B4Co2Cr (space group #128) was studied in ML-DFT (r2SCAN), where its lowest plasma frequency equals 1.9 eV.
Within ML-DFT (r2SCAN), Er7Ni2Te2 (space group #44) is found to have a lowest plasma frequency of 0.9 eV.